Formula, Symmetry, Case, Theory, IP [eV]
KLuO2, "R-3m, no. 166", (10-14) facet, ML-r²SCAN, 3.86
AlHfVO6, P21/c, (30-2) surface, ML-r2SCAN+U, 7.48
Sr2Zn3(PO4)2(PoO3)2, P21/c, (001) surface, ML-r²SCAN, 5.85
Ba3Hf2S7, Cmmm, (131) surface, ML-r²SCAN, 5.11
CuFeSc2O6, Amm2, (100) surface, ML-r²SCAN, 6.06
La8PdTa6MoO32, "P1, no. 1", (1-13) facet, ML-r²SCAN, 6.03
Na2Se2, P63/mmc, (10-10) surface, ML-r2SCAN+rVV10, 3.56
NiPtS2Br2, P2/m, (11-1) surface, ML-r2SCAN+rVV10, 6.07